* Mn4HfTa (space group F-43m): ML-r²SCAN intensity reflection coefficient at 550 nm 57 %
* ZrAl2O5 (space group P-1), 300 K: ML-r²SCAN thermal diffusivity α (lattice only) 2.9 mm²/s
* VHf3Li2N6 (space group C2/m): ML-PBEsol Fermi-level density of states 0.20 per eV per atom
* AlFe3Ti3 (space group Fd-3m): ML-r²SCAN transport spin polarisation 34 %
* La8As3PTe3 (space group R-3m): ML-r2SCAN+rVV10 unscreened free-electron (Drude) plasma energy 2.4 eV
* C8H14O4 (space group P21/c): ML-r2SCAN+rVV10 shifted to the HSE06 gap photovoltaic efficiency limit of a 0.5 μm film from direct optical transitions 0 %
* Sr4Si10Se2N17 (space group P1): ML-r2SCAN+rVV10 shifted to the HSE06 gap absorption coefficient at 589 nm from direct transitions 3 per μm
* In3Nb3Ba6N5 (space group P4/mmm): ML-r²SCAN ρ_calc 5.9 g/cm3
* Sn4AuPd2 (space group P6/mmm): ML-r²SCAN interband imaginary permittivity ε″ at 3 eV 10
* Al4Au3Sr2Ge2 (space group Cmmm): ML-r²SCAN C66 39 GPa
* Ti3Zr (space group P6/mmm): ML-r²SCAN E_form (SOC) 0.1 eV per atom
* MnTe2TiO6 (space group R-3): ML-r2SCAN+U magnetisation μ_0M 0.00 T
* Y6Te4PSe (space group Pmm2): ML-r2SCAN+rVV10 interband imaginary permittivity ε″ at 0.75 eV 24
* Ni13Mg7 (space group Pmna): ML-r²SCAN largest atomic magnetic moment 0.5 μB
* Fe3AlTi4O14 (space group Pmmn): ML-r²SCAN wavenumber ν̃ of the most intense IR line 352 cm⁻¹
* Pm-3m YAg(100) on P-3m1 Hf2N2S(01-11): ML-r2SCAN+rVV10 with HSE06 band edges (remark: this method failed a lab check) φ_Bp 1.7 eV